This document contains no calculations or measurements, only machine-learned estimates of what each named method would give. Some random noise has been added.

The ML-r2SCAN relaxed film-substrate work of separation for the Ga(010)/MgF2(110) (rutile structure) interface with Al at an areal density of 9.3 nm^-2 (remark: not checked against measurements) is 0.34 J/m2.
At the ML-r2SCAN+rVV10 level, the relaxed film-substrate work of separation for Cr(110)/rutile-type GeO2(110) with F at a coverage of 0.83 ML between film and substrate (remark: this method failed a lab check: a work of adhesion's change between two substrates) is 0.4 J/m2.
For Sn(100) bonded to ZrN(001) (rock salt structure) with 9.5 atoms of Mn per square nanometre in between (remark: this method has passed no lab check, and failed one on pairs that react), we find the ML-r2SCAN+rVV10 relaxed work of separation (cost per unit area of detaching the film, with the impurity on the more favourable face) to be 3.0 J/m2.
For the Mo(110)/tetragonal zirconia-type ZrO2(101) boundary decorated with S impurities at 5.9e14 cm⁻² (remark: this method failed a lab check: a work of adhesion's change between two substrates), the relaxed adhesion energy (work per area to split the interface, minimized over which surface keeps the impurity) expected from ML-r2SCAN+rVV10 is 0.5 J/m2.
Density functional theory with ML-r2SCAN puts the relaxed separation energy per unit area for the Nb(110)/Zr-ended orthorhombic perovskite-type CaZrO3(010) interface after the addition of Cr at a dose of 1.0e15 cm^-2 (remark: not checked against measurements) at about 1.37 J/m².
Using ML-r2SCAN, we find that the work of separation for the In(101)/MnP-type NiSi(011) interface after the addition of Al at an areal density of 8.1 nm^-2 (remark: not checked against measurements) is 1.3 J/m2.
The short answer is that the ML-r2SCAN impurity-modified work of separation for the TiAl(101)/BeAl2O4(101) (olivine structure) junction incorporating C impurities at 6.2e14 cm⁻² (remark: not checked against measurements) is 1.71 J/m².
